Machine-learning estimates, not calculations

1. NbSe2(0001) [P63/mmc] on B6P(0001) [R-3m]: ML-estimated r²SCAN+rVV10 (remark: this method failed a lab check: work of separation) work of separation per unit area 1.75 J/m^2
2. VNi3(101) [I4/mmm] on YP(100) [Fm-3m]: ML-estimated r²SCAN+rVV10 work of separation per unit area 2.93 J/m^2
3. Mo(110) [Im-3m] on FeGa3(001) [P42/mnm]: ML-estimated r²SCAN+rVV10 (remark: this method failed a lab check: work of separation) work of separation per unit area 3.87 J/m^2
4. Fm-3m Co2MnSi(110) on R-3m KYS2(10-14): ML-estimated r²SCAN+rVV10 (remark: this method failed a lab check: work of separation) work of separation per unit area 1 J/m^2